Learned estimates of DFT results for possibly hypothetical materials:

crystal & space group & system & method & diffusion energy barrier [eV] \\
\hline
Rh3Cu2 & I4/mmm & Rh migration by the interstitial mechanism, path: the easiest & ML-r2SCAN on a learned potential's paths & 0.46 \\
Mg3In3Fe6Sn9Ir16 & Cmcm & Sn migration by the vacancy mechanism, path: the easiest & ML-r2SCAN on a learned potential's paths & 1.80 \\
MgPdZn & Imma, no. 74 & Vac_Zn migration, path: the easiest & ML-r2SCAN on a learned potential's paths & 0.76 \\
HfS5 & Cmcm & S migration by the interstitial mechanism, path: the easiest & ML-HSE06 on a learned potential's paths & 0.69 \\
MgSc2TiN2O11 & P-1, no. 2 & Vac_O migration, ion charge: -2, path: the easiest & ML-r2SCAN on a learned potential's paths & 0.91 \\
GdTlPo2 & R-3m, no. 166 & Vac_Gd migration, ion charge: -2, path: the easiest & ML-r2SCAN+rVV10 on a learned potential's paths & 1.76 \\
P3Ge & P-4m2, no. 115 & P_i migration, path: the easiest & ML-r2SCAN on a learned potential's paths & 0.48 \\
Rh2Ga & Pnma & Rh migration by the interstitial mechanism, path: the easiest & ML-r2SCAN on a learned potential's paths & 0.53 \\
ScMn2Al2Ga5Os & Pmma, no. 51 & Al_i migration, path: the easiest & ML-r2SCAN on a learned potential's paths & 0.58 \\
strontium gallate & Fd-3m, no. 227 & Vac_O migration, ion charge: -2, path: the easiest & ML-r2SCAN on a learned potential's paths & 0.39 \\
MgZn3S4 & P-43m, no. 215 & S_i migration, path: the easiest & ML-HSE06 on a learned potential's paths & 0.55 \\
Os2Ge3 & Pbcn, no. 60 & Os_i migration, path: the easiest & ML-r2SCAN on a learned potential's paths & 1.31 \\
silver orthothiophosphate & I-42m, no. 121 & Vac_Ag migration, ion charge: 1, path: the easiest & ML-HSE06 on a learned potential's paths & 0.26 \\
Mo2Sc3 & Pnma, no. 62 & Sc_i migration, path: the easiest & ML-r2SCAN on a learned potential's paths & 0.33 \\
Li2MgSiTe4 & I-42m, no. 121 & Vac_Li migration, ion charge: 1, path: the easiest & ML-HSE06 on a learned potential's paths & 0.58 \\
Zn3MoO6 & Pna21, no. 33 & Vac_O migration, ion charge: -2, path: the easiest & ML-HSE06 on a learned potential's paths & 0.77 \\
SrAg3GaSe4 & Pnma, no. 62 & Sr_i migration, ion charge: 1, path: the easiest & ML-HSE06 on a learned potential's paths & 0.74 \\
Pt3N & Pm-3m & Pt migration by the interstitial mechanism, charge: 1, path: the easiest & ML-r2SCAN on a learned potential's paths & 0.90 \\
Ca5Ba2As6 & Pbam, no. 55 & Vac_Ca migration, ion charge: 2, path: the easiest & ML-HSE06 on a learned potential's paths & 0.80 \\
CaSn3F12 & P-1, no. 2 & Vac_Sn migration, ion charge: 1, path: the easiest & ML-r2SCAN on a learned potential's paths & 1.32 \\
MgZnMnO4 & Imma & Zn migration by the vacancy mechanism, charge: 2, path: the easiest & ML-r2SCAN+U on a learned potential's paths & 0.56 \\
NaSrAgO2 & P1 & Ag migration by the vacancy mechanism, charge: 1, path: the easiest & ML-r2SCAN on a learned potential's paths & 0.85 \\
Ag4Zn3 & I4/mmm, no. 139 & Vac_Zn migration, path: the easiest & ML-r2SCAN on a learned potential's paths & 0.49 \\
SiTe3 & P21/c, no. 14 & Si_i migration, ion charge: 2, path: the easiest & ML-r2SCAN+rVV10 on a learned potential's paths & 0.60 \\